formula & symmetry & theory & bulk modulus B [GPa] \\
\hline
Y$_{3}$SnTe$_{2}$ & Amm2 & ML-r²SCAN+rVV10 & 64 \\